Crystal, Space group, System, Method, Remark, Result
LaTl on amorphous Al2O3, -, -, ML-r2SCAN, a learned potential made the glass; this method failed a lab check, effective work function (EWF) 3.40 eV
tetragonal CaLa5Mg6Zn9Pd, P42/m, "zinc–magnesium anti-site defect pair, charge: 0", ML-r2SCAN, -, total energy change on exchanging the positions of two nearby atoms 0.16 eV
Si covered by a-Sc0.7Sn0.3O1.65, -, -, ML-r2SCAN with hybrid band edges, a learned potential made the glass; this method failed a lab check, ΔE_c (Sc0.7Sn0.3O1.65 minus Si) 0.65 eV
triclinic SrBe2Zn6Hg2Te11, P-1, -, ML-HSE06, -, ε_inf 7.76
monoclinic Ag2HfSe3, C2/m, -, ML-r2SCAN+rVV10, -, hole mass 0.67 mₑ
triclinic La3Ag2Ga9, P-1, -, ML-r2SCAN, -, estimated energy band gap 0.00 eV
monoclinic Mn2SeS6, C2/m, -, ML-r2SCAN+rVV10, -, average electron effective mass 1.01 mₑ
cubic TiN(100) on cubic Ge(110), -, -, ML-r2SCAN+rVV10, this method failed a lab check, work of separation per unit area 1.15 J/m2
monoclinic Ir6O11(Ge4H10B2)(OH)2, C2/c, -, ML-HSE06, -, estimated energy band gap 2.73 eV
cubic Ni2ZnSn, Fm-3m, -, ML-r2SCAN+rVV10, -, formation enthalpy -0.18 eV per atom
tetragonal CaAl6Ga5N2, P-4, -, ML-r2SCAN, -, formation enthalpy -0.42 eV per atom
tetragonal SrCu2P4, I4/mmm, -, ML-r2SCAN, -, plasma energy ħω_p 2.81 eV
monoclinic Hf2S3, C2/m, (001)-oriented surface, ML-r2SCAN+rVV10, -, electron work function 3.30 eV
orthorhombic Nb3Pd, Cmmm, (010)-oriented surface, ML-PBEsol, -, electron work function 4.51 eV
a-Se0.6Ge0.24Sb0.16, -, -, ML-r2SCAN, a learned potential made the glass, static dielectric constant 15.7
a-Al0.58La0.42O1.5, -, -, ML-r2SCAN+rVV10, a learned potential made the glass, formation energy -3.47 eV per atom
orthorhombic Ba3Cu2Si3, Cmcm, (041)-oriented surface, ML-r2SCAN, -, electron work function 2.14 eV
P4/mmm CoPt(100) on P42/mnm MnF2(100), -, -, ML-r2SCAN+rVV10 with HSE06 band edges, this method failed a lab check, n-type Schottky barrier height 2.65 eV
monoclinic YSc3Se6, P21/m, Br-on-Se substitution (Br(Se)), ML-HSE06, further charges may be stable, (+/0) charge transition level above the VBM 1.12 eV
rhombohedral Hf2NiB3, R-3m, -, ML-PBEsol, -, estimated energy band gap 0.00 eV
monoclinic YbP5O14, C2/c, "(20-1)-oriented surface, from the bulk band edges", ML-HSE06, -, IP 10.43 eV
"cubic K2Pt(111)/tetragonal SnO2(100) junction, coincidence cell 2", -, -, ML-r2SCAN+rVV10 with HSE06 band edges, -, valence band discontinuity ΔE_v (positive if higher in K2Pt) 3.27 eV
1L-ZrNCl on a Ru(0001) electrode, -, -, ML-r2SCAN+rVV10 with HSE06 band edges, this method failed a lab check, n-type Schottky barrier height 0.10 eV
In0.3125Ga0.6875As–AlP heterointerface on GaAs(110), -, -, ML-HSE06 with spin–orbit coupling, this method failed a lab check, valence band discontinuity ΔE_v (positive if higher in In0.3125Ga0.6875As) 1.10 eV